lanthanum oxide (Pbcn, no. 60) / ML-DFT-HSE06 / sub-bandgap reflectance: 0.11
Ca3Mn3MoWO11 (P-6c2, no. 188) / ML-r2SCAN+U / energy offset of the next same-spin conduction band: 0.1 eV